Approximate values from a learned model for materials that may not exist (not calculations)

Formula & Functional & Remark & Mean coordination \\
\hline
a-SiB$_{0.19}$ (density 2.525 g/cm³) & ML-r2SCAN+rVV10 & a learned potential made the glass; the potential biases the coordination & 4.2 \\
amorphous germanium-arsenic-tellurium (42 at.% Ge, 5 at.% As and 53 at.% Te) & ML-r2SCAN+rVV10 & a learned potential made the glass & 2.9 \\
amorphous magnesium-silicon-boron (13 at.% Mg, 55 at.% Si and 32 at.% B) & ML-r²SCAN & a learned potential made the glass & 7.6 \\
amorphous germanium-arsenic-tellurium-sulfur (16 at.% Ge, 37 at.% As, 25 at.% Te and 22 at.% S) & ML-r2SCAN+rVV10 & a learned potential made the glass & 2.7 \\
amorphous Co71Ga16B13 & ML-r²SCAN & a learned potential made the glass & 12.2 \\
amorphous germanium-phosphorus-tellurium (4 at.% Ge, 4 at.% P and 92 at.% Te) & ML-r2SCAN+rVV10 & a learned potential made the glass & 2.3 \\
nickel-niobium-magnesium-aluminum metallic glass (57 at.% Ni, 25 at.% Nb, 10 at.% Mg and 8 at.% Al) & ML-r²SCAN & a learned potential made the glass & 12.2 \\
cobalt-phosphorus metallic glass (88 at.% Co and 12 at.% P) & ML-r²SCAN & a learned potential made the glass & 12.3 \\
a-B:H (87 at.% B and 13 at.% H, density 1.964 g/cm³) & ML-r2SCAN+rVV10 & a learned potential made the glass; the potential biases the coordination & 6.1 \\
amorphous germanium-arsenic-selenium (46 at.% Ge, 26 at.% As and 28 at.% Se) & ML-r2SCAN+rVV10 & a learned potential made the glass & 3.2 \\
amorphous gallium-germanium-selenium (32 at.% Ga, 7 at.% Ge and 61 at.% Se) & ML-r2SCAN+rVV10 & a learned potential made the glass & 3.1 \\
copper-iron-tungsten-phosphorus metallic glass (35 at.% Cu, 28 at.% Fe, 16 at.% W and 21 at.% P) & ML-r²SCAN & a learned potential made the glass & 11.7 \\